# Surrogate-model predictions for known or invented materials (not first-principles results)

A vacant O site in Bi1 Mg1 O5 V1 in P21/c was studied in ML-r2SCAN with HSE06 band edges (remark: further charges may be stable), where its (1+/0) thermodynamic transition level above the valence band edge equals 3.44 eV.